# Predictions of a model fitted to DFT for known or invented materials (not calculations)

We ran ML-r2SCAN+rVV10 on HgIn4P4S (Cm, No. 8) and found that its elastic tensor component C33 is 107 GPa.